Machine-learning estimates:

Crystal, Theory, Density [g cm⁻³]
amorphous silicon strontium lanthanum scandium oxide (Si₀.₄₁Sr₀.₃La₀.₂₁Sc₀.₀₈O₁.₅₅₅), an ML model of a learned potential, 4.1
amorphous aluminum magnesium germanium oxide (Al₀.₆₈Mg₀.₂₇Ge₀.₀₅O₁.₃₉), an ML model of a learned potential, 2.9
"a-Ga-Si-Sb (22 at.% Si and 20 at.% Sb, balance Ga)", an ML model of a learned potential, 4.8
"a-Sb-Te-Ga (43 at.% Te and 10 at.% Ga, balance Sb)", an ML model of a learned potential, 5.9
amorphous Al55Si27Ta12Ti6 oxide, an ML model of a learned potential, 3.4
amorphous As49Al43Ta8 oxynitride with 30% N, an ML model of a learned potential, 4.2
"a-SiAlSrON (23.9 at.% Si, 10.2 at.% Al, 5.1 at.% Sr, 46.2 at.% O and 14.6 at.% N)", an ML model of a learned potential, 2.9
"a-Te-As-Sb-Se-Ga (31 at.% As, 14 at.% Sb, 11 at.% Se and 10 at.% Ga, balance Te)", an ML model of a learned potential, 5.3
"a-Te-Se-Ge-As (23 at.% Se, 7 at.% Ge and 5 at.% As, balance Te)", an ML model of a learned potential, 5.3
amorphous Ti43Si20Ta19Y18 oxide, an ML model of a learned potential, 4.8
"a-Ge-Sb (16 at.% Sb, balance Ge)", an ML model of a learned potential, 5.1
"a-S-Ge-As (13 at.% Ge and 10 at.% As, balance S)", an ML model of a learned potential, 2.4
"amorphous Ti-As-Ge alloy (17 at.% As and 7 at.% Ge, balance Ti)", an ML model of a learned potential, 3.9
amorphous La72Al20Sb8 oxide, an ML model of a learned potential, 5.5
"a-LaSiTiON (20 at.% La, 15.4 at.% Si, 3.1 at.% Ti, 51.1 at.% O and 10.5 at.% N)", an ML model of a learned potential, 4.9
"a-S-Se-Ge (25 at.% Se and 15 at.% Ge, balance S)", an ML model of a learned potential, 2.7